These calculated values have been blurred a little, so none is exact

Formula; Space group; Case; Functional; Remark; Result
aluminium nitride (AlN); -; Zn–vacancy complex (Zn_Al–V_N); approximate DFT-HSE06; -; (1−/2−) defect level above the top of the valence band 5.27 eV
gallium mononitride (GaN); -; Fe–N complex (Fe_Ga–N_i); approximate DFT-HSE06; -; (2+/1+) defect level above the top of the valence band 0.43 eV
monoclinic HfO2; P21/c; S on O's site next to interstitial Cu; approximate DFT-HSE06; a level of S_O–Cu_i may be missing; (1+/1−) defect level above the top of the valence band 4.45 eV
gallium monoarsenide (GaAs); -; In–vacancy complex (In_Ga–V_Ga); approximate DFT-HSE06; In_Ga–v_Ga can rearrange into a lower defect; (0/1−) defect level above the top of the valence band 0.1 eV
carbon (C); Fd-3m; substitutional As dopant (As_C); approximate DFT-HSE06; -; (1+/0) defect level above the top of the valence band 5.16 eV
4H-carborundum; -; Si–Ti complex (Si_C–Ti_Si); approximate DFT-HSE06; -; (1+/0) defect level above the top of the valence band 0.8 eV
hafnium zirconate (HfZrO4); Pc; N–Ti complex (N_O–Ti_Hf), chemically ordered alloy; approximate DFT-HSE06; the host may rearrange around N_O–Ti_Hf(+5); (5+/3+) defect level above the top of the valence band 1.03 eV
sapphire (aluminum(III) oxide); -; substitutional N on the O site (N_O); approximate DFT-HSE06; N_O(+4) may not be converged; (4+/3+) defect level above the top of the valence band 0.45 eV
monoclinic gallium sesquioxide; -; Sn–vacancy complex (Sn_Ga–V_Ga); approximate DFT-HSE06; Sn_Ga–v_Ga can rearrange into a lower defect; (0/2−) defect level above the top of the valence band 1.39 eV
cubic diindium trioxide; -; Sn–vacancy complex (Sn_In–V_In); approximate DFT-HSE06; the host may rearrange around Sn_In–v_In(+1); (1+/2−) defect level above the top of the valence band 2.05 eV
indium gallium zinc oxide (InGaZnO4); P2/m; N–vacancy complex (N_O–V_In), chemically ordered alloy; approximate DFT-HSE06; N_O–v_In(+2) may not be converged; (2+/1+) defect level above the top of the valence band 2.56 eV
zinc blende SiGe; -; B–vacancy complex (B_Ge–V_Ge), chemically ordered alloy; approximate DFT-HSE06; "B_Ge–v_Ge(0) can rearrange into a lower defect; B_Ge–v_Ge(-1) can rearrange into a lower defect"; (0/1−) defect level above the top of the valence band 0.27 eV